Machine-learning estimates:

When the (100) surface of YScTe2P2Se6 (C2/c) is calculated with ML-r2SCAN+rVV10, the azimuthally averaged tensile surface stress is 0.14 N/m. We ran ML-r2SCAN on LaB3 (P63/mmc) and found that its interband imaginary permittivity ε″ at 1.5 eV is 13.7. We ran ML-HSE06 on a (010) slab of barium metatantalate (BaTa2O6) (Pbam) (from the bulk band edges) and found that its electron affinity (EA) is 2.10 eV. When Sr3Y9Cu4Ni12Pd36 (P4/mmm) is calculated with ML-r2SCAN, the Q_LSP (−ε′/ε″) at 633 nm is 0.13. We ran ML-r2SCAN+U on V2Hg3P2PbS8O7 (P21/c) (at a temperature of 300 K) and found that its constant-volume heat capacity is 1.68 MJ/(m³ K). We ran ML-r2SCAN+rVV10 shifted to the HSE06 gap on Pb(VF6)F (P-1) and found that its long-wavelength index of refraction is 1.83. We ran ML-r2SCAN on Tl2V12CuAg2O (C2/m) and found that its ρ_calc is 8.06 g/cm³. We ran ML-r2SCAN on LaYB10N10 (Immm) and found that its interband imaginary permittivity ε″ at 1.5 eV is 2.51. When Cs2CuCdCl6 (I4/m) is calculated with ML-r2SCAN+rVV10 shifted to the HSE06 gap, the n (E ∥ c, λ = 589 nm) is 1.93. We ran ML-r2SCAN on FeRu4 (I4/m) and found that its spin polarisation of the current is -3 %. When a (010)-oriented Zr2TiGeO8 surface (P2) is calculated with ML-r2SCAN, the occupied surface-state energy relative to the VBM is 0.346 eV. When Al2WO6 (P42/mnm) is calculated with ML-HSE06, the volume per atom is 9.48 Å³/atom. When strontium cerate (SrCeO3) (R3c) is calculated with ML-HSE06, the n is 2.05. When Hf20VSiSb10 (I422) is calculated with ML-r2SCAN, the interband imaginary permittivity ε″ at 5 eV is 10.7. When CsLuTe2 (P3) is calculated with ML-r2SCAN+rVV10 and r2SCAN, the polaron binding energy for electrons is 29 meV. When La4Rh2Sn (Cc) is calculated with ML-r2SCAN (remark: probably metallic, and in good metals electrons carry most of the heat), the minimum lattice contribution to the thermal conductivity is 0.381 W m-1 K-1.